Approximate values from a learned model (not calculations):

C3 Si4 [P6_3mc, no. 186] | ML-DFT (r2SCAN) (remark: without LO-TO splitting) | highest optical phonon frequency at Γ: 916 cm^-1
O33 Ta12 V1 [C2, no. 5] | ML-r2SCAN+U (remark: without LO-TO splitting) | highest optical phonon frequency at Γ: 1011 cm^-1
Ca1 Ge2 Li2 Se4 [R-3m, no. 166] | ML-r2SCAN+rVV10 (remark: without LO-TO splitting) | highest optical phonon frequency at Γ: 351 cm^-1
Ac2 Se4 Sr1 [Fmmm, no. 69] | ML-r2SCAN+rVV10 (remark: without LO-TO splitting) | highest optical phonon frequency at Γ: 174 cm^-1
Ge2 O1 Sb2 Se4 [P-3m1, no. 164] | ML-r2SCAN+rVV10 (remark: without LO-TO splitting) | highest optical phonon frequency at Γ: 445 cm^-1
Mo1 O7 W1 Zr1 [P-1, no. 2] | ML-r2SCAN+U (remark: without LO-TO splitting) | highest optical phonon frequency at Γ: 856 cm^-1
Ba1 Mo1 O6 Si1 [P-3m1, no. 164] | ML-DFT (r2SCAN) (remark: without LO-TO splitting) | highest optical phonon frequency at Γ: 861 cm^-1
Mg3 Mn2 S9 Zn4 [P-4m2, no. 115] | ML-DFT (r2SCAN) (remark: without LO-TO splitting) | highest optical phonon frequency at Γ: 370 cm^-1
K3RbCo4F16 [P21/c] | ML-r2SCAN+U (remark: without LO-TO splitting) | highest optical phonon frequency at Γ: 618 cm^-1
Ca2RuO4 [Pbam] | ML-DFT (r2SCAN) (remark: without LO-TO splitting) | highest optical phonon frequency at Γ: 635 cm^-1
Ba4Co3NiF24 [C2/m] | ML-r2SCAN+U (remark: without LO-TO splitting) | highest optical phonon frequency at Γ: 692 cm^-1
Cd2 Cu3 N2 O14 Se2 [Cmc2_1, no. 36] | ML-r2SCAN+rVV10 (remark: without LO-TO splitting) | highest optical phonon frequency at Γ: 1457 cm^-1
Co1 Cu1 Fe1 Ni1 O4 [P2_1/m, no. 11] | ML-r2SCAN+U (remark: without LO-TO splitting) | highest optical phonon frequency at Γ: 649 cm^-1
Fe1 Mg1 O1 Se1 [Pnma, no. 62] | ML-DFT (r2SCAN) (remark: without LO-TO splitting) | highest optical phonon frequency at Γ: 572 cm^-1
Y2AgIn8 [P4/mmm] | ML-DFT (r2SCAN) (remark: without LO-TO splitting) | highest optical phonon frequency at Γ: 174 cm^-1
Ba3Ti3Mn3In4N17 [P-1] | ML-DFT (r2SCAN) (remark: without LO-TO splitting) | highest optical phonon frequency at Γ: 981 cm^-1
Ba5 Br2 Np2 O9 [P6_3/mmc, no. 194] | ML-DFT (r2SCAN) (remark: without LO-TO splitting) | highest optical phonon frequency at Γ: 687 cm^-1
Ag1 Ba1 Cu1 F6 [C2, no. 5] | ML-r2SCAN+U (remark: without LO-TO splitting) | highest optical phonon frequency at Γ: 466 cm^-1
Ag2 Al2 Cu8 Ge1 O12 [C2/m, no. 12] | ML-DFT (r2SCAN) (remark: without LO-TO splitting) | highest optical phonon frequency at Γ: 766 cm^-1
InBS2 [R-3m] | ML-r2SCAN+rVV10 (remark: without LO-TO splitting) | highest optical phonon frequency at Γ: 778 cm^-1
SrCaLa2Y2O8 [P-1] | ML-DFT (r2SCAN) (remark: without LO-TO splitting) | highest optical phonon frequency at Γ: 573 cm^-1
InLa3Te4 [P63mc] | ML-r2SCAN+rVV10 (remark: without LO-TO splitting) | highest optical phonon frequency at Γ: 151 cm^-1
Al1 Cu1 S1 Te1 [Cc, no. 9] | ML-DFT (r2SCAN) (remark: without LO-TO splitting) | highest optical phonon frequency at Γ: 408 cm^-1
Cs2HfH6 [P42/m] | ML-r2SCAN+rVV10 (remark: without LO-TO splitting) | highest optical phonon frequency at Γ: 1688 cm^-1